Values estimated by a neural network for known or invented materials.

Compound, Theory, Remark, Static dielectric constant
amorphous Sn88Ge7Zn5 oxide, ML-DFT (r2SCAN), a learned potential made the glass, 14.4
Te₆₆Ge₂₉In₅ glass, ML-DFT (r2SCAN), a learned potential made the glass, 28.0
"HfO₂-ZnO-Ga₂O₃ glass (22.7 mol% ZnO and 3.1 mol% Ga₂O₃, balance HfO₂)", ML-DFT (r2SCAN), a learned potential made the glass, 18.1
"SiO₂-ZnO-Y₂O₃ glass (31.7 mol% ZnO and 5.8 mol% Y₂O₃, balance SiO₂)", ML-DFT (r2SCAN), a learned potential made the glass, 7.38
"Al₂O₃-SiO₂-TiO₂-BaO glass (38.8 mol% SiO₂, 12.9 mol% TiO₂ and 4.3 mol% BaO, balance Al₂O₃)", ML-DFT (r2SCAN), a learned potential made the glass, 7.9
amorphous Zn75Ge25 oxide, ML-DFT (r2SCAN), a learned potential made the glass, 11.5
amorphous Ti66Ge14Si13Ta7 oxide, ML-DFT (r2SCAN), a learned potential made the glass, 17.9
TiO₂/P₂O₅-doped SiO₂ glass (10.5 mol% TiO₂ and 4.7 mol% P₂O₅), ML-DFT (r2SCAN), a learned potential made the glass, 4.36
Si₀.₉₅H₀.₀₅ glass (2.551 g/cc), ML-DFT (r2SCAN), a learned potential made the glass, 17.8
Si₀.₉₄Ca₀.₀₆OxNy glass (N/(N+O) = 0.15), ML-DFT (r2SCAN), a learned potential made the glass, 5.00
ZrOxNy glass (N/(N+O) = 0.42), ML-DFT (r2SCAN), a learned potential made the glass, 29.1
amorphous Ge76Si24 oxide, ML-DFT (r2SCAN), a learned potential made the glass, 5.10
amorphous Si81Al19 oxynitride with 76% N, ML-DFT (r2SCAN), a learned potential made the glass, 8.2
SrO-doped TiO₂ glass (10 mol% SrO), ML-DFT (r2SCAN), a learned potential made the glass, 29.5
Zr₀.₅₅Hf₀.₂₈La₀.₁₇OxNy glass (N/(N+O) = 0.45), ML-DFT (r2SCAN), a learned potential made the glass, 27.2
"SnO₂-Ga₂O₃-ZnO-SiO₂ glass (23.3 mol% ZnO, 16.3 mol% Ga₂O₃ and 9.3 mol% SiO₂, balance SnO₂)", ML-DFT (r2SCAN), a learned potential made the glass, 12.9
amorphous Zr92Te8 oxide, ML-DFT (r2SCAN), a learned potential made the glass, 23.4
amorphous Ge36Sn18Se46, ML-DFT (r2SCAN), a learned potential made the glass, 29.0
"SiO₂-Y₂O₃-HfO₂ glass (17 mol% HfO₂ and 13.6 mol% Y₂O₃, balance SiO₂)", ML-DFT (r2SCAN), a learned potential made the glass, 8.5
WO₃/Y₂O₃-doped ZrO₂ glass (8.6 mol% WO₃ and 8.1 mol% Y₂O₃), ML-DFT (r2SCAN), a learned potential made the glass, 22.2
"SiO₂-BaO-TiO₂ glass (15 mol% BaO and 11 mol% TiO₂, balance SiO₂)", ML-DFT (r2SCAN), a learned potential made the glass, 6.58
amorphous Sn51Ca28Ir21 oxide, ML-DFT (r2SCAN), a learned potential made the glass, 14.5
amorphous Ge30Se21Te27S22, ML-DFT (r2SCAN), a learned potential made the glass, 11.9
amorphous Si56Zr25Ti19 oxide, ML-DFT (r2SCAN), a learned potential made the glass, 8.7
Ga₆₄Se₃₁Si₅ glass, ML-DFT (r2SCAN), a learned potential made the glass, 18.1
"SiO₂-CaO-Al₂O₃-In₂O₃ glass (37.8 mol% CaO, 6.1 mol% Al₂O₃ and 5 mol% In₂O₃, balance SiO₂)", ML-DFT (r2SCAN), a learned potential made the glass, 8.5
amorphous Ga19Nb14Se67, ML-DFT (r2SCAN), a learned potential made the glass, 13.9
"Y₂O₃-Al₂O₃-HfO₂ glass (29 mol% Y₂O₃ and 23.7 mol% Al₂O₃, balance HfO₂)", ML-DFT (r2SCAN), a learned potential made the glass, 16.1
Ga₀.₄₆In₀.₃₇Zn₀.₁₇O₁.₄₁₅ glass, ML-DFT (r2SCAN), a learned potential made the glass, 13.6
amorphous Si55Y24Co21 oxynitride with 42% N, ML-DFT (r2SCAN), a learned potential made the glass, 11.6
"In₂O₃-Ga₂O₃-ZnO-TiO₂ glass (33 mol% Ga₂O₃, 13.9 mol% ZnO and 12.2 mol% TiO₂, balance In₂O₃)", ML-DFT (r2SCAN), a learned potential made the glass, 14.9
"Al₂O₃-Y₂O₃-TiO₂-HfO₂ glass (33.9 mol% Y₂O₃, 12.8 mol% TiO₂ and 3.7 mol% HfO₂, balance Al₂O₃)", ML-DFT (r2SCAN), a learned potential made the glass, 13.6